Estimates, from a fitted model

# ML-estimated average atomic volume [Å³]; ML-estimated linear thermal expansion coefficient [10⁻⁶/K]; ML-estimated thermal conductivity [W/m·K]; ML-estimated compression modulus [gigapascals]
W4Mo5Na3H8O24 is 10.67 13.1 3.80 90
MnYPO5 is 12.15 9.0 2.71 120
Ba0.9Cr0.1F2 [Fm-3m] is 18.70 17.9 2.02 59
Ti2PdS6 is 18.67 13.9 9.8 46
Se2S5 is 26.0 31.0 1.82 10
ZrSrI6O18 is 15.73 23.7 1.10 34
TiNaSe2 [No. 166] is 21.0 19.8 1.47 53
HgH2C2Br2N is 18.65 29.1 0.95 11
SmSi8Cu4 is 15.29 11.4 17.9 120
H7La6SClO4 is 16.16 14.3 2.43 72
NiZr6CrC3PO3 is 13.17 8.1 3.43 190
Cr2H13C6NBr2O11 is 11.76 22.6 2.08 17
SnFe2Pt is 14.95 12.2 22.4 160
Li2FeRbS2O9 [No. 11] is 12.83 15.1 2.46 46
FeYBa3O6 is 16.72 11.4 1.74 100
Cs2PdCl4Br0.01I1.99 [No. 139] is 33.3 43.3 0.63 14
CoGdS2NO6 is 13.51 12.0 2.07 59
In9Ir2Cs is 25.1 16.6 15.5 55
SrSb is 36.1 16.3 1.82 38
Co3As2H24S8N12 is 11.04 23.3 1.55 20
Cr2Rb14Br4N4O21 is 21.3 34.9 0.71 21
Ag2ZrC3O9 is 11.81 14.5 1.29 72
Ho3FeAg4S8 is 20.8 10.2 0.80 70
Ca2SrAs2 is 30.2 15.4 3.42 38